Machine-learning estimates, not calculations

formula	functional	remark	result
palladium diarsenide (111) (Pa-3)/antimony(0001) (R-3m)	ML-r2SCAN+rVV10	-	work of separation (WoS) 1 J m-2
copper diselenide (001) (Pnnm)/zinc(0001) (P63/mmc)	ML-r2SCAN+rVV10	-	work of separation (WoS) 1 J m-2
I4/mmm NbGa3(101) on P63/m LaBr3(11-20)	ML-r2SCAN+rVV10	this method failed a lab check: work of separation	work of separation (WoS) 0.5 J m-2
P4/nmm PaAs2(001) on I-42d MgGeP2(110)	ML-r2SCAN+rVV10	this method failed a lab check: work of separation	work of separation (WoS) 1.1 J m-2
Pm-3m Ni3Si(110) on Pnma Sn2S3(001)	ML-r2SCAN+rVV10	this method failed a lab check: work of separation	work of separation (WoS) 2.2 J m-2
aluminum(111)/Ta-terminated ditantalum nitride (10−11)	ML-r2SCAN+rVV10	this method has passed no lab check, and failed one on pairs that react	interfacial cleavage energy 3.6 J m-2
SrPd2(100) (Fd-3m)/niobium nitride (100) (Fm-3m)	ML-r2SCAN+rVV10	-	work of separation (WoS) 1.8 J m-2
tantalum triselenide (001) (P21/m)/potassium hexachloroplatinate (110) (Fm-3m)	ML-r2SCAN+rVV10	this method failed a lab check: work of separation	work of separation (WoS) 0.2 J m-2
LaNi2(100) (Fd-3m)/Zr3GeO8(001) (I-42m)	ML-r2SCAN+rVV10	this method failed a lab check: work of separation	work of separation (WoS) 2.5 J m-2
PtIn2(110) (Fm-3m)/thorium diselenide (100) (Pnma)	ML-r2SCAN+rVV10	this method failed a lab check: work of separation	work of separation (WoS) 0.7 J m-2
Ru5Si3(110) (Pbam)/ScRh3(110) (Pm-3m)	ML-r2SCAN+rVV10	-	work of separation (WoS) 4.9 J m-2
Pt3Sn(111)/ditantalum silicide (101)	ML-r2SCAN+rVV10	this method has passed no lab check, and failed one on pairs that react	interfacial cleavage energy 4 J m-2